crystal & symmetry & theory & result \\
\hline
Mn₂Al₄Si₅O₁₈ & Cccm, No. 66 & ML-r²SCAN+U & hole mass 18 m_e \\
KNaThCl₆ & P-31c, No. 163 & ML-r²SCAN+rVV10, without spin-orbit coupling, averaged at 300 K, over all directions & mean hole mass 15 mₑ \\
NaAs₂S₄ & P-1, No. 2 & ML-r²SCAN+rVV10 & hole mass 1.3 m_e \\
RbAgZrSe₃ & Cmcm, No. 63 & ML-r²SCAN+rVV10 & hole mass 0.5 m_e \\
KErW (KErW₂O₈) & Pbcn, No. 60 & ML-r²SCAN & hole mass 4 m_e \\
(PH₄)₂NaBiF₆ & Fm-3m, No. 225 & ML-r²SCAN & hole mass 1.2 m_e \\
Mg(AsF₆)F & P-1, No. 2 & ML-r²SCAN & hole mass 15 m_e \\
Ac₂La₈Be₄Se₆O₁₃ & R3, No. 146 & ML-r²SCAN & hole mass 1.5 m_e \\
Ca₄Cu₃Zn₂P₅ & P6₃/mmc, No. 194 & ML-r²SCAN & hole mass 0.27 m_e \\
KHgTlTe & F-43m, No. 216 & ML-r²SCAN+rVV10 & hole mass 0.6 m_e \\
Cs₃GdNb₂O₈ & P-3m1, No. 164 & ML-r²SCAN & hole mass 7 m_e \\
K₃Nb₃Bi₂SbO₁₇ & P-1, No. 2 & ML-r²SCAN & hole mass 9 m_e \\
KRb₂LiGdCl₁₁ & R3, No. 146 & ML-r²SCAN+rVV10 & hole mass 8 m_e \\
RbYO₂ & R-3m, No. 166 & ML-r²SCAN & hole mass 2.3 m_e \\
Ba₃Sc₂P₄ & Pnna, No. 52 & ML-HSE06 with spin-orbit coupling where it matters, averaged at 300 K, over all directions & mean hole mass in HSE06 1.4 mₑ \\
MgZn3S4 & P-43m & ML-r²SCAN & hole mass 1.0 m_e \\
Bi₄NbO₈Br & P4/mmm, No. 123 & ML-r²SCAN & hole mass 1.4 m_e \\
Mn₂VFe₄As₆BrO₂₅ & Pm, No. 6 & ML-r²SCAN+U & hole mass 9 m_e \\
ZnY₂Te₂S₂ & C2, No. 5 & ML-r²SCAN+rVV10 & hole mass 0.5 m_e \\
C₅H₈LiNO₄ & P2₁2₁2₁, No. 19 & ML-r²SCAN+rVV10 & hole mass 9 m_e \\
K₃ScCdTe₄ & R-3m, No. 166 & ML-r²SCAN+rVV10 & hole mass 0.8 m_e \\
ordered SrZr₀.₅Ti₀.₅O₃ & P4mm, No. 99 & ML-r²SCAN & hole mass 1.9 m_e \\
GaNb3O9 & Pmma & ML-r²SCAN & hole mass 3.0 m_e \\
C₄H₁₂I₅N & C2/c, No. 15 & ML-r²SCAN+rVV10 & hole mass 1.5 m_e \\
La2MgNiO6 & R-3 & ML-r²SCAN+U & hole mass 2.5 m_e \\
LiGa₃Te₅ & P2₁3, No. 198 & ML-HSE06 with spin-orbit coupling where it matters, averaged at 300 K, over all directions & mean hole mass in HSE06 0.9 mₑ \\
Ba₂YB₃O₈ & C2, No. 5 & ML-r²SCAN & hole mass 4 m_e \\
AgNbO2F2 & Cmmm & ML-r²SCAN & hole mass 2.2 m_e \\
Ba₅Re₃O₁₅Br & P6₃cm, No. 185 & ML-r²SCAN & hole mass 18 m_e \\
HfSn₃O₈ & Cmmm, No. 65 & ML-r²SCAN & hole mass 1.7 m_e \\
ZnHfN₂ & I4₁/amd, No. 141 & ML-r²SCAN, without spin-orbit coupling, averaged at 300 K, over all directions & mean hole mass 0.6 mₑ \\
GdY(PO4)2 & I-4m2 & ML-r²SCAN & hole mass 4 m_e \\